# Predictions of a model fitted to DFT for possibly hypothetical materials (not first-principles results)

Q: What does ML-r²SCAN and r²SCAN+rVV10 give for CuRaSe3Y (space group Cmcm, #63)?
A: The static permittivity is 14.3.

Task: estimate the ML-r²SCAN result for AuBiS2 (space group P1, #1).
Answer: static permittivity 26.3

Q: What does ML-r²SCAN+U and PBEsol+U give for Ca2O6WZn (space group P21/c, #14)?
A: The static permittivity is 26.9.

Task: estimate the ML-r²SCANh result for Ba2O6ScTa (space group Fm-3m, #225).
Answer: static permittivity 36.3

Q: What does ML-r²SCAN and HSE06 give for La2O14RuSn5Tb (space group P21/c, #14)?
A: The static permittivity is 18.3.

Q: What does ML-HSEsol give for Ga4GeTe4 (space group I-4, #82)?
A: The static permittivity is 12.7.

Task: estimate the ML-r²SCAN and r²SCAN+rVV10 result for LiGeO4·3H2O (space group P63mc).
Answer: static permittivity 5.74

Task: estimate the ML-r²SCAN result for Rb2S15TiY6Zn3 (space group Imm2, #44).
Answer: static permittivity 17.2

Task: estimate the ML-r²SCAN result for BaCaZrSnO6 (space group F-43m).
Answer: static permittivity 33.8

Q: What does ML-r²SCAN and r²SCAN+rVV10 give for Sr4SbNS (space group Cmcm)?
A: The static permittivity is 22.0.

Q: What does ML-r²SCAN give for KRhAs2O7 (space group P-1)?
A: The static permittivity is 8.3.

Q: What does ML-HSE06+D3 give for OSSb2Te (space group P-1, #2)?
A: The static permittivity is 46.3.

Q: What does ML-r²SCAN+U and HSE06 give for F6NiTi (space group R-3, #148)?
A: The static permittivity is 6.53.

Q: What does ML-r²SCAN and r²SCAN+rVV10 give for ClFO4 (space group P21, #4)?
A: The static permittivity is 4.25.

Task: estimate the ML-r²SCAN and r²SCAN+rVV10 result for OSeSr2 (space group P4/nmm, #129).
Answer: static permittivity 12.6

Q: What does ML-r²SCANh give for ScZr2O4N (space group Pna21)?
A: The static permittivity is 21.8.

Q: What does ML-r²SCAN give for O7ScYZr2 (space group C2, #5)?
A: The static permittivity is 16.4.

Task: estimate the ML-r²SCAN, with HSE06's ε∞ result for O4TaY (space group P2/c, #13).
Answer: static permittivity 15.8

Task: estimate the ML-r²SCAN+U and HSE06 result for Ni5O12Te2 (space group C2, #5).
Answer: static permittivity 10.3

Task: estimate the ML-r²SCAN result for ZrTa2O7 (space group Pa-3).
Answer: static permittivity 13.4

Q: What does ML-r²SCAN give for Be2GeO7Tm2 (space group P-421m, #113)?
A: The static permittivity is 12.2.

Q: What does ML-r²SCAN give for CoLa3O8 (space group P21/c, #14)?
A: The static permittivity is 24.8.

Task: estimate the ML-PBEsol+U result for PaV2Zn2O2F15 (space group P-1).
Answer: static permittivity 7.1

Q: What does ML-r²SCAN give for HfO12Pb4Ti3 (space group I4mm, #107)?
A: The static permittivity is 74.

Q: What does ML-r²SCAN+U and HSE06 give for CuMn2O6W (space group P1, #1)?
A: The static permittivity is 21.6.

Q: What does ML-r²SCAN+U and HSE06 give for Ca32Hg3MnPt2S34 (space group P-43m, #215)?
A: The static permittivity is 12.7.

Q: What does ML-r²SCAN give for BeCaCd2O4 (space group I-42m, #121)?
A: The static permittivity is 9.8.

Q: What does ML-r²SCAN+rVV10 give for Li2Sr2Ca2Ge2Te4S3 (space group R-3m)?
A: The static permittivity is 44.1.

Task: estimate the ML-r²SCAN+rVV10 result for Er3InS6 (space group Cmc21, #36).
Answer: static permittivity 13.6

Q: What does ML-r²SCAN and r²SCAN+rVV10 give for BiInS3 (space group P21/c, #14)?
A: The static permittivity is 30.6.

Task: estimate the ML-HSEsol result for Cu2ZnGeS4 (space group I-4).
Answer: static permittivity 9.1

Task: estimate the ML-r²SCAN+U and HSE06 result for FeInO6SnZn (space group Pc, #7).
Answer: static permittivity 16.0